Machine-learning estimates, not calculations

estimated r2SCAN+rVV10 gives Nb3Pt(110) [Pm-3n] covered by TiAl3(112) [I4/mmm] a work of separation of 3.9 J/m2.

estimated r2SCAN+rVV10 gives YbSi2(11-21) [P6/mmm] covered by Co2FeAl(100) [Fm-3m] a work of separation of 4.3 J/m2.

estimated r2SCAN+rVV10 predicts that Nb5N6(0001) [P63/mcm] covered by Cu(100) [Fm-3m] has a work of separation of 2.2 J/m2.

estimated r2SCAN+rVV10 predicts that BaNbO3(100) [Pm-3m] covered by W(100) [Pm-3n] has a work of separation of 2.9 J/m2.

estimated r2SCAN+rVV10 predicts that Ir3Si(110) [I4/mcm] covered by TaRu(110) [P4/mmm] has a work of separation of 6.6 J/m2.

estimated r2SCAN+rVV10 predicts that KLuS2(0001) [R-3m] covered by YOF(01-12) [R-3m] has a work of separation of 0.3 J/m2.

estimated r2SCAN+rVV10 predicts that GaS(0001) [P63/mmc] covered by 4H SiC(0001)A has a work of separation of 1.1 J/m2.

estimated r2SCAN+rVV10 gives BiInO3(110) [Pna21] covered by SnSe(010) [Cmcm] a work of separation of 0.5 J/m2.

estimated r2SCAN+rVV10 predicts that TiNiSn(110) [F-43m] covered by SnF4(001) [I4/mmm] has a work of separation of 1.2 J/m2.

estimated r2SCAN+rVV10 predicts that P-3m1 PtSe2(0001) on P63/mmc Be(10-10) has a work of separation of 0.8 J/m2.

estimated r2SCAN+rVV10 predicts that R-3m RbHoSe2(0001) on Pnma NdBO3(101) has a work of separation of 0.3 J/m2.

estimated r2SCAN+rVV10 predicts that TaSi2(0001) [P6422] covered by LaCu2(0001) [P6/mmm] has a work of separation of 3.5 J/m2.

estimated r2SCAN+rVV10 predicts that AuZn(110) [Pm-3m] covered by NdPt2(110) [Fd-3m] has a work of separation of 2.8 J/m2.

estimated r2SCAN+rVV10 gives CsCl(100) [Pm-3m] covered by Ta2Ni(110) [I4/mcm] (remark: this method failed a lab check: work of separation) a work of separation of 1 J/m2.

estimated r2SCAN+rVV10 gives ThS2(011) [Pnma] covered by TbHg(100) [Pm-3m] (remark: this method failed a lab check: work of separation) a work of separation of 2.1 J/m2.

estimated r2SCAN+rVV10 gives Ta6S(001) [C2/c] covered by Hf3Ge2(110) [P4/mbm] a work of separation of 4.5 J/m2.

estimated r2SCAN+rVV10 predicts that Hf3Ge2(111) [P4/mbm] covered by ScGe(001) [Cmcm] has a work of separation of 2.8 J/m2.

estimated r2SCAN+rVV10 predicts that MoP(0001) [P-6m2] covered by V3Ge(100) [Pm-3n] has a work of separation of 4.8 J/m2.

estimated r2SCAN+rVV10 gives CaCd2As2(0001) [P-3m1] covered by Bi2Te2Se(0001) [R-3m] a work of separation of 0.5 J/m2.

estimated r2SCAN+rVV10 predicts that P6/mmm HfB2(0001) on Cmcm ScSi(111) has a work of separation of 3.7 J/m2.

estimated r2SCAN+rVV10 gives InAs(110) [F-43m] covered by Ge3N4(10-10) [P31c] a work of separation of 1.2 J/m2.

estimated r2SCAN+rVV10 predicts that BaO2(001) [I4/mmm] covered by NaMgAs(001) [P4/nmm] has a work of separation of 0.4 J/m2.

estimated r2SCAN+rVV10 gives CaCrO4(101) [I41/amd] covered by LiPb(11-20) [R-3m] (remark: this method failed a lab check: work of separation) a work of separation of 0.9 J/m2.

estimated r2SCAN+rVV10 predicts that TlBiS2(0001) [R-3m] covered by Bi2Ru2O7(111) [Fd-3m] (remark: this method failed a lab check: work of separation) has a work of separation of 0.4 J/m2.

estimated r2SCAN+rVV10 predicts that RbF(100) [Fm-3m] covered by TaP(001) [I41md] (remark: this method failed a lab check: work of separation) has a work of separation of 0.7 J/m2.

estimated r2SCAN+rVV10 gives the B-ended aluminium diboride-type MgB2(0001)–TiAl(101) interface (remark: this method has passed no lab check, and failed one on pairs that react) a work of separation of 5.4 J/m2.

estimated r2SCAN+rVV10 gives ZrMo2(111) [Fd-3m] covered by MgB2(10-11) [P6/mmm] a work of separation of 3.9 J/m2.

estimated r2SCAN+rVV10 gives PbS(110) [Fm-3m] covered by AlSb(110) [F-43m] a work of separation of 1.2 J/m2.

estimated r2SCAN+rVV10 gives Pm-3m TmMg(110) on P6/mmm BaAg5(10-10) a work of separation of 2.1 J/m2.

estimated r2SCAN+rVV10 gives the antifluorite-type Li2O(110)–Ta(110) interface (remark: this method failed a lab check: a work of adhesion's change between two substrates) a work of separation of 2.1 J/m2.

estimated r2SCAN+rVV10 predicts that Rb2SnCl6(111) [Fm-3m] covered by HfTe2(0001) [P-3m1] (remark: this method failed a lab check: work of separation) has a work of separation of 0.2 J/m2.

estimated r2SCAN+rVV10 predicts that the orthorhombic perovskite-type CaTiO3(100)–Nb(110) interface (remark: this method failed a lab check: a work of adhesion's change between two substrates) has a work of separation of 2.1 J/m2.